Values estimated by a neural network for known or invented materials

ML-r2SCAN+rVV10 gives single-layer BiOBr on a TiTe2 electrode a unrelaxed work of separation of 0.22 J/m².
ML-r2SCAN+rVV10 with HSE06 band edges predicts that SiO2(100) [P4_12_12] on a NdN(100) substrate (remark: 4f levels left out) has a valence offset (film less substrate) of -3.32 eV.
an ML model of a dielectric-dependent hybrid + SOC predicts that the SrHf0.75Sn0.25O3/BaSnO3 interface, pseudomorphic on LaAl0.25Sc0.75O3(001) (remark: this method failed a lab check) has an electron barrier from the first layer into the second of -3.21 eV.
ML-r²SCAN gives Pd9Cu2P in No. 123 a plasma frequency of 3.99 eV.
ML-r2SCAN+U predicts that Ba2CrSeO6 in I4/mmm (at 300 K) has an isotopically pure lattice thermal conductivity of 5.6 W/(m K).
ML-HSE06 predicts that Ca3Hf2ThAs6 in No. 12 has an estimated band gap of 0.00 eV.
ML-r2SCAN+rVV10 predicts that amorphous Mo93Sc7 oxide (remark: a learned potential made the glass) has a formation energy of -2.33 eV/atom.
ML-r²SCAN gives Ge3N4 (germanium nitride) in No. 227 an electronic permittivity of 6.27.
ML-r2SCAN+rVV10 gives the (010) surface of Ba3Hg8In3 in Immm a surface energy of 0.65 J/m2.
ML-r2SCAN+rVV10 gives amorphous Al46La30H24 oxynitride with 55% N (remark: a learned potential made the glass) a formation energy of -2.16 eV/atom.
ML-r2SCAN with HSE06 band edges predicts that Ce on Pu's site in Ba2CePuO6 in P21/c (in the growth that favours it most) (remark: further charges may be stable) has a formation energy with Fermi level in mid gap of 0.09 eV.
ML-HSE06 gives Bi on F's site in BaBiF6 in P42/mcm (remark: further charges may be stable) a transition level above valence band (0/-1) of 2.05 eV.
ML-r²SCAN predicts that Ag8HgGePt2 in P4/mmm has a formation energy of -0.03 eV/atom.
ML-r²SCAN gives the (111) surface of Pr2O3 in Ia-3 (from the bulk band edges) (remark: 4f levels left out) an ionization energy of 5.59 eV.
ML-r²SCAN predicts that Cs4EuY3Ti4O16 in No. 9 has a bulk modulus of 78 GPa.
ML-HSE06 + SOC gives the Al0.5Ga0.5As/AlAs0.875Sb0.125 interface, pseudomorphic on GaAs(001) (remark: this method failed a lab check) an electron barrier from the first layer into the second of -0.33 eV.
ML-r²SCAN gives a Ni2P contact to InGaP2(001) an interface energy of 0.83 J/m².
ML-r2SCAN+rVV10 with HSE06 band edges predicts that Al_Mg in Sr2MgAs2 in No. 36 (remark: further charges may be stable) has a transition level above valence band (+1/0) of 1.80 eV.
ML-r2SCAN+rVV10 predicts that Al–Si–O–N glass (30 at.% Al, 12.8 at.% Si, 30.3 at.% O and 26.9 at.% N) (remark: a learned potential made the glass) has a formation energy of -2.20 eV/atom.
ML-r2SCAN+rVV10 with HSE06 band edges gives Al on Zn's site in CsTbZnSe3 in Cmcm (in the growth that favours it most) (remark: further charges may be stable) a formation energy with Fermi level in mid gap of -0.07 eV.
ML-HSE06 + SOC gives the GaAs/In0.375Al0.625As0.875P0.125 interface, pseudomorphic on GaAs(001) (remark: this method failed a lab check) a hole barrier from the first layer into the second of 0.25 eV.
ML-r2SCAN+U+rVV10 gives CeSrCl6 in P-31m a hole mass of 3.6 m_e.
ML-r²SCAN gives a (110) slab of Y2Ge2O7 (yttrium pyrogermanate) in No. 14 a surface energy of 1.04 J/m2.
ML-r²SCAN predicts that Sm2Ge4MoO14 in P21/c has a mean lattice thermal conductivity with one isotope of each element at 300 K by the Boltzmann equation in r2SCAN of 1.69 W/(m K).
ML-r2SCAN+U+rVV10 predicts that the (11-20) surface of AlCr4O12 in R3c has an ionization energy of 7.78 eV.
ML-r²SCAN gives the Ga–Ge exchange defect in Ca3Ga3TaGe2O14 in No. 147 (charge: 0) an energy to exchange two nearby atoms of 0.86 eV.
ML-r²SCAN predicts that HgGa4P4Se in R3m has a static dielectric constant of 13.6.
ML-r2SCAN and HSE06 gives NaGd(CO3)2 in C2/c a static dielectric constant of 7.8.
ML-r²SCAN gives GdSiNiRh in No. 10 a formation energy of -0.89 eV/atom.
an ML model of a dielectric-dependent hybrid + SOC gives KNbO3/PbSnO3 on SrTiO3(001) (remark: this method failed a lab check) a hole barrier from the first layer into the second of -0.56 eV.
ML-r²SCAN predicts that RbCo2Cr3S8 in No. 1 has a mean electron effective mass of 3.8 m_e.
ML-r²SCAN predicts that MoSn3 in No. 160 has an estimated band gap of 0.00 eV.